Rough figures, taken from calculations and perturbed at random

Formula	Space group	Case	Method	Remark	Result
wurtzite BeO	-	interstitial H atoms in charge state +1	approximate r2SCAN	-	migration energy (within the (0 0 1) plane) 0.75 eV
Si2N2O	-	Cr(i)(+2), orthorhombic, unpaired electrons: 4	approximate r2SCAN	-	migration enthalpy (along [0 0 1]) 0.13 eV
rutile SnO2	-	interstitial N atom, q = +1, unpaired electrons: 2	approximate r2SCAN	If the spin changes on the way, to 0 unpaired electrons, the barrier in r2SCAN could be as low as 1.06 eV; If the spin changes on the way, to 0 unpaired electrons, the barrier in HSE06 could be as low as 1.03 eV	kinetic barrier to long-range diffusion (along [1 -1 0]) 1.59 eV
HfZrO4	-	N in interstitial configuration, q = +3, ordered ferroelectric	approximate HSE06	-	rate-limiting migration barrier (along [1 -1 0]) 0.92 eV
anatase TiO2	-	H interstitial [+1]	approximate HSE06	-	hopping barrier for long-range diffusion (within the (0 0 1) plane) 0.79 eV
Al2O3	C2/m	migration of interstitial N, θ-phase, charge -3	approximate HSE06	-	migration enthalpy (along [0 1 0]) 1.66 eV
HfO2	P21/c	interstitial lithium diffusion, monoclinic, charge +1	approximate r2SCAN	-	activation energy for migration (within the (1 0 0) plane) 0.77 eV
ZrSiO4	I41/amd	F migration by the vacancy mechanism, zircon-type, on O's site, paired with a vacancy of O, charge +3	approximate r2SCAN	The r2SCAN search in 324 sites also met a path whose top is at only about 2.3 eV	migration energy (in all three dimensions) 3.3 eV
Si	Fd-3m	oxygen migration by the interstitial mechanism, diamond-cubic, charge 0	approximate HSE06	At the highest saddle the closed shell isn't the lowest electronic state	hopping barrier for long-range diffusion (in all three dimensions) 2.82 eV
LiTaO3	R3c	+3 state of Au_i, rhombohedral	approximate r2SCAN	-	activation energy for migration (in all three dimensions) 1.85 eV
C	Fd-3m	migration of interstitial aluminum, diamond-cubic, charge +1	approximate r2SCAN	-	kinetic barrier to long-range diffusion (in all three dimensions) 0.04 eV
ZnTe	F-43m	argon migration by the interstitial mechanism, zinc-blende, charge 0	approximate r2SCAN	-	migration barrier (in all three dimensions) 0.86 eV
WSe2	P63/mmc	interstitial P diffusion, bulk 2H, charge 0, unpaired electrons: 1	approximate r2SCAN	-	migration barrier (within the (0 0 1) plane) 2.02 eV
fluorite CaF2	-	interstitial B with charge -1, unpaired electrons: 2	approximate HSE06	-	energy barrier for diffusion (excluding formation) (in all three dimensions) 1.16 eV
Ge	-	interstitial Zr carrying total charge +2, diamond-cubic, unpaired electrons: 2	approximate r2SCAN	-	migration energy (in all three dimensions) 1.67 eV
ZrN	-	Ru(Zr) diffusing via V(Zr), rock-salt	approximate r2SCAN	The lowest form has the vacancy as far from the guest as the definition allows, so they may repel, and be kept together only by the definition	migration barrier (in all three dimensions) 3.16 eV